Approximate values: calculated results with some random noise added.

The approximate HSE06 hybrid DFT prediction for the association energy (neutral defects, positive if bound) of the (Si_Ga + H_i) complex in zinc-blende gallium(III) phosphide is 2.10 eV.
The association energy (neutral defects, positive if bound) obtained with approximate HSE06 hybrid DFT for Al on Hf's site next to S on O's site in monoclinic HfO2 (P21/c) (remark: a level of Al_Hf–S_O may be missing) is 2.20 eV.
Modelling the (F_O + Y_Hf) complex in ferroelectric orthorhombic hafnia with approximate HSE06 hybrid DFT, one finds that the association energy (neutral defects, positive if bound) is about 6.3 eV.
Note that the approximate HSE06 hybrid DFT association energy (neutral defects, positive if bound) for the (Zr_Hf + Vac_Hf) complex in monoclinic hafnia (remark: the host may rearrange around Zr_Hf–v_Hf(0); the host may rearrange around v_Hf(0)) is 0.42 eV.
The value we adopt for the approximate HSE06 hybrid DFT association energy (neutral defects, positive if bound) of the (Hf_Al + Zn_Al) complex in sapphire (aluminum oxide) is 6.54 eV.
If approximate HSE06 hybrid DFT is used for the (Hf_In + Ti_In) complex in bixbyite indium(III) oxide, the resulting association energy (neutral defects, positive if bound) is -0.56 eV.
Note on the (B_Si + Pt_Si) complex in diamond cubic silicon (Fd-3m): association energy (neutral defects, positive if bound) with approximate HSE06 hybrid DFT is 0.79 eV.
Checked the approximate HSE06 hybrid DFT association energy (neutral defects, positive if bound) for the (Na_Sr + Nb_Ti) complex in tetragonal STO (remark: sensitive to the host's soft mode; the perfect host can distort, which the reference lacks) and got about 2.91 eV.
Note on the (C_Si + Ge_Si) complex in 4H-silicon carbide (P6_3mc): association energy (neutral defects, positive if bound) with approximate HSE06 hybrid DFT is 0.2 eV.
In this work, the association energy (neutral defects, positive if bound) for As on B's site next to C on As's site in cubic BAs (F-43m) (remark: As_B–C_As(0) can rearrange into a lower defect; As_B–C_As can rearrange into a lower defect) at the approximate HSE06 hybrid DFT level is 3.00 eV.
For the association energy (neutral defects, positive if bound) for Hf on Si's site next to interstitial Na in α-quartz SiO2 (P3221), the approximate HSE06 hybrid DFT value is about 1.15 eV.
